# Neural-network predictions for real and hypothetical materials (not first-principles results)

compound & space group & system & theory & remark & result \\
\hline
CdTi on amorphous SiO2 & - & - & ML-r²SCAN & a learned potential made the glass & unrelaxed work of separation 0.51 J/m² \\
Sc3ZrSi8 & Pmm2 & - & ML-r²SCAN & - & plasma frequency 4.35 eV \\
BiInWO6 & P4bm & - & ML-r²SCAN & - & m$_e$* 1.10 m_0 \\
Hf$_2$N$_2$Cl & P-3m1 & - & ML-r²SCAN & - & estimated energy gap 0.00 eV \\
PtRb$_2$BrCl$_5$ & I4mm & - & ML-HSE & - & estimated energy gap 2.69 eV \\
SnSc$_{10}$TeSe$_4$O$_4$ & P4mm & - & ML-r²SCAN & - & rigidity modulus 46.4 GPa \\
Y3AlO6 & Cmc21 & N on O's site, in the growth that favours it most & ML-r2SCAN with HSE06 band edges & further charges may be stable & formation energy with the Fermi level at midgap 1.27 eV \\
Hf$_3$N (2-1-11) & P-31m & - & ML-r²SCAN & - & specific surface energy 2.07 J/m² \\